Machine-learning estimates, not calculations

ZrO₂ [P2₁/c], interstitial vanadium diffusion, monoclinic, +5 charge state / ML-predicted HSE / migration barrier: 2.02 eV
AlAs, interstitial copper diffusion, neutral / ML-estimated HSE / migration barrier: 0.39 eV
GeO₂ [P4₂/mnm], interstitial vanadium diffusion, rutile, +3 charge state / surrogate HSE / migration barrier: 1.12 eV
SiC [P6₃mc], diffusion of the Ta_Si-V_Si complex, 4H, +2 charge state / surrogate r²SCAN / migration barrier: 5.52 eV
HfO₂ [Pca2₁], interstitial palladium diffusion, polar orthorhombic, +1 charge state / ML-estimated r²SCAN / migration barrier: 1.74 eV
LiTaO₃ [R3c], interstitial bromine diffusion, rhombohedral, -1 charge state / surrogate r²SCAN / migration barrier: 1.06 eV
ZnSe, interstitial molybdenum diffusion, neutral / ML-estimated r²SCAN / migration barrier: 1.07 eV
InP, diffusion of the Te_P-V_P complex, -2 charge state / ML-r²SCAN / migration barrier: 2.72 eV
CdTe, interstitial tungsten diffusion, +3 charge state / estimated r²SCAN / migration barrier: 1.03 eV